Surrogate-model predictions for real and hypothetical materials:

| Formula | Symmetry | Case | Method | Remark | Ionization potential [eV] |
|---|---|---|---|---|---|
| AsCl5 | Pmmn | (001) surface, from the bulk band edges | ML-HSE06 | - | 8.1 |
| MgIrCl6 | R-3 | (0001) surface, from the bulk band edges | ML-HSE06 | - | 8.4 |
| BaSb2F8(110) slab | #12 | from the bulk band edges | ML-r2SCAN | - | 6.8 |
| CaSm2PtO5(110) slab | #127 | from the bulk band edges | ML-HSE06 | 4f levels left out | 3.6 |
| RbVF4(010) slab | #13 | from the bulk band edges | ML-HSE06 | - | 5.3 |
| PbGeS3(10-1) slab | #14 | from the bulk band edges | ML-HSE06 | - | 6.1 |
| Mn4SiO10(110) slab | #136 | from the bulk band edges | ML-HSE06 | - | 8.6 |
| SrGa2O4(110) slab | #63 | from the bulk band edges | ML-HSE06 | - | 6.6 |
| P2Se3(10-1) slab | #12 | from the bulk band edges | ML-HSE06 | - | 5.4 |
| MgIn2SnN4 | I-42m | (001) surface, from the bulk band edges | ML-r2SCAN | - | 4.9 |
| BiAs3Se6(10-2) slab | #11 | from the bulk band edges | ML-HSE06 | - | 5.3 |
| FeVMoO7 | P-1 | (010) surface, from the bulk band edges | ML-HSE06 | - | 8.6 |
| Zn6Pt3S8O4(001) slab | #12 | from the bulk band edges | ML-HSE06 | - | 6.7 |
| Na2ZrSnTe4(001) slab | #13 | from the bulk band edges | ML-r²SCAN+rVV10 | - | 3.4 |
| Pd2Sn2S15(01-1) slab | #1 | from the bulk band edges | ML-r2SCAN | - | 5.7 |
| Ba4MgSe5(021) slab | #67 | from the bulk band edges | ML-r²SCAN+rVV10 | - | 4.5 |